Estimated by a model fitted to DFT

We ran ML-estimated r2SCAN+rVV10 on P63/mmc Ta3AlC2(0001) on Pbam Ru5Si3(110) and found that its work of separation is 5.4 J/m².

When Cmcm NbB(111) on Cmc21 BaZnF4(010) is calculated with ML-estimated r2SCAN+rVV10 (remark: this method failed a lab check: work of separation), the work of separation is 1 J/m².

When hexagonal Pt₂Si₃ (0001) on top of cuprite Cu₂O (111) is calculated with ML-estimated r2SCAN+rVV10 (remark: this method failed a lab check: work of separation), the work of separation is 2 J/m².

When orthorhombic CaTi₂O₄ (021) on top of rhombohedral MoS₂ (0001) is calculated with ML-estimated r2SCAN+rVV10 (remark: this method failed a lab check: work of separation), the work of separation is 1.6 J/m².

When body-centered cubic W (110) on top of β-Co (111) is calculated with ML-estimated r2SCAN+rVV10, the work of separation is 5.4 J/m².

When monoclinic Ni₃Sn₄ (001) on top of tetragonal Cu₂CdSiTe₄ (001) is calculated with ML-estimated r2SCAN+rVV10 (remark: this method failed a lab check: work of separation), the work of separation is 0.9 J/m².

We ran ML-estimated r2SCAN+rVV10 on monoclinic MoO₂ (101̄) on top of cubic Laves phase YRh₂ (110) and found that its work of separation is 2.8 J/m².

When TiSi₂ (001) [Fddd] on top of trigonal Ni₂In₃ (011̄1) is calculated with ML-estimated r2SCAN+rVV10, the work of separation is 2.3 J/m².

When Pnma Ir2Si(010) on P21/m ZrS3(001) is calculated with ML-estimated r2SCAN+rVV10 (remark: this method failed a lab check: work of separation), the work of separation is 1 J/m².

When trigonal SiTe₂ (101̄0) on top of monoclinic Zn₂V₂O₇ (110) is calculated with ML-estimated r2SCAN+rVV10 (remark: this method failed a lab check: work of separation), the work of separation is 0.3 J/m².

We ran ML-estimated r2SCAN+rVV10 on TaN (112̄0) [P6̄2m] on top of cubic SnTe (100) (remark: this method failed a lab check: work of separation) and found that its work of separation is 0.8 J/m².

When monoclinic NbSb₂ (001) on top of tetragonal Tb₂O₂Te (103) is calculated with ML-estimated r2SCAN+rVV10 (remark: this method failed a lab check: work of separation), the work of separation is 1.4 J/m².

We ran ML-estimated r2SCAN+rVV10 on I41md NbP(103) on C2/c VS4(11-1) (remark: this method failed a lab check: work of separation) and found that its work of separation is 0.7 J/m².

We ran ML-estimated r2SCAN+rVV10 on tetragonal ZnGa₂S₄ (100) on top of orthorhombic perovskite NaMgF₃ (010) and found that its work of separation is 0.3 J/m².

When hexagonal HfB₂ (0001) on top of tetragonal ZnCN₂ (110) is calculated with ML-estimated r2SCAN+rVV10 (remark: this method failed a lab check: work of separation), the work of separation is 2.2 J/m².

When Pb(111) on WO3(010) (monoclinic tungsten trioxide structure) is calculated with ML-estimated r2SCAN+rVV10 (remark: this method failed a lab check: a work of adhesion's change between two substrates), the work of separation is 0.5 J/m².